Surrogate-model predictions

ML-HSE06 run on quartz-type GeO2, nearest-neighbour configuration of one P atom in place of a host Ge atom and a single As atom replacing Ge finished: binding energy (positive if they attract) (Fermi level at the conduction band's bottom) = 1.13 eV